Approximate values: calculated results with some random noise added.

Our approximate HSE06 estimate of the E$_b$ for neutral pair from neutral constituents (positive if bound) for the beryllium-silicon pair (Be$_\text{In}$–Si$_\text{In}$) in ZB indium monophosphide is 1.51 eV.
Approximate HSE06 energy at the As site in bulk In$_{0.5}$Ga$_{0.5}$As relative to the main interface site for a substitutional N impurity (As or P site) at the In$_{0.5}$Ga$_{0.5}$As/InP(001) interface (1.43×10¹⁴ cm⁻²): 0.08 eV.
For the E$_b$ for F$_\text{O}$′ + F$_\text{O}^{•}$ ⇌ (F$_\text{O}$–F$_\text{O}$)$^{×}$ (positive if bound) for the fluorine-fluorine pair (F$_\text{O}$–F$_\text{O}$) in hafnium(IV) silicate (I4$_1$/amd) (remark: F_O–F_O(0) has rearranged away from the named sites; the host may rearrange around F_O–F_O(0); the host may rearrange around F_O(-1)), the approximate r²SCAN value is 1.33 eV.
Next is the iron-phosphorus pair (Fe$_\text{Ga}$–P$_\text{N}$) in wurtzite gallium mononitride (P6$_3$mc), where approximate HSE06 puts the donor ionization energy (+/0) at 2.58 eV.
For a system consisting of a vacancy of Si next to interstitial O in beta-Si3N4 (P63/m) (remark: v_Si–O_i(-4) may not be converged; v_Si–O_i can rearrange into a lower defect), the approximate HSE06 charge-state transition level (3-/4-) under the CBM is about 2.04 eV.
Within the approximate HSE06 approximation, the E$_b$ for neutral pair from neutral constituents (positive if bound) for the germanium-hydrogen pair (Ge$_\text{In}$–H$_\text{i}$) in bixbyite diindium trioxide (Ia$\bar{3}$) takes the value about 0.22 eV.
Approximate HSE06 | C on Si's site next to Cl on C's site in 4H-SiC (P63mc) (remark: C_Si–Cl_C(-1) can rearrange into a lower defect; C_Si–Cl_C can rearrange into a lower defect) | E$_b$ for C$_\text{Si}^{×}$ + Cl$_\text{C}$′ ⇌ (C$_\text{Si}$–Cl$_\text{C}$)′ (positive if bound) | about 2.24 eV
The E$_b$ for Au$_\text{Si}^{×}$ + Se$_\text{Si}^{••}$ ⇌ (Au$_\text{Si}$–Se$_\text{Si}$)$^{••}$ (positive if bound) obtained with approximate HSE06 for the gold-selenium pair (Au$_\text{Si}$–Se$_\text{Si}$) in diamond cubic elemental silicon (Fd$\bar{3}$m) is 1.3 eV.
